# Learned estimates of DFT results

PdCoO2(01−12) with a Cu(111) overlayer | ML-r2SCAN+rVV10 (remark: this method failed a lab check) | reversible work per unit area to separate the interface into two free surfaces 2.11 J m⁻²
La2O3(0001) with a CoAl(110) overlayer | ML-r2SCAN+rVV10 (remark: this method failed a lab check) | reversible work per unit area to separate the interface into two free surfaces 1.18 J m⁻²
VC(110) with a Bi(0001) overlayer | ML-r2SCAN+rVV10 (remark: this method failed a lab check) | reversible work per unit area to separate the interface into two free surfaces 1.52 J m⁻²
CaO(001) with an Ir(001) overlayer | ML-r2SCAN+rVV10 (remark: this method failed a lab check) | reversible work per unit area to separate the interface into two free surfaces 1.30 J m⁻²